Estimated by a model fitted to DFT

{"compound": "zinc-blende Si0.5Ge0.5", "space_group": "F-43m, no. 216", "system": "missing silicon atom paired with an arsenic-for-germanium substitution, an ordered alloy", "method": "ML-estimated HSE06", "remark": "shallow levels aren't counted", "trap level Et − Ev (−2/−3) [eV]": 1.09}
{"compound": "monoclinic ZrO2", "space_group": "P2_1/c, no. 14", "system": "nitrogen-for-oxygen substitution paired with a silver-for-zirconium substitution", "method": "ML-predicted HSE06", "E_bind for Ag_Zr′′ + N_O^•• ⇌ (Ag_Zr-N_O)^× (energy released on pairing) [eV]": 2.72}
{"compound": "monoclinic Ga1 In1 O4 Zn1", "space_group": "P2/m, no. 10", "system": "titanium-for-indium substitution paired with a sulfur-for-oxygen substitution, an ordered alloy", "method": "surrogate HSE06", "E_bind for S_O^•• + Ti_In^• ⇌ (S_O-Ti_In)^••• (energy released on pairing) [eV]": -0.53}
{"compound": "ZnSe", "space_group": "F-43m", "system": "F migration by the vacancy mechanism, zinc-blende, on Se's site, paired with a vacancy of Se, charge -1", "method": "estimated r2SCAN", "migration barrier [eV]": 2.29}
{"compound": "ceria (CeO2)", "space_group": "Fm-3m, no. 225", "system": "chromium interstitial defect paired with a carbon-for-oxygen substitution", "method": "ML-estimated HSE06", "E_bind for neutral pair from neutral constituents (energy released on pairing) [eV]": 2.34}
{"compound": "α-quartz SiO2", "space_group": "P3221", "system": "Ca on Si's site next to interstitial Na", "method": "ML-estimated HSE06", "E_bind for Fermi level in the middle of the gap (energy released on pairing) [eV]": 2.64}
{"compound": "O1 Zn1", "system": "tin-for-zinc substitution paired with a sulfur-for-oxygen substitution", "method": "ML-estimated HSE06", "remark": "shallow levels aren't counted", "trap depth Ec − Et (+2/+1) [eV]": 0.16}
{"compound": "beta-Ga2O3", "space_group": "C2/m", "system": "Ge on Ga's site next to Sr on Ga's site", "method": "surrogate HSE06", "remark": "shallow levels aren't counted", "trap level Et − Ev (+1/0) [eV]": 0.63}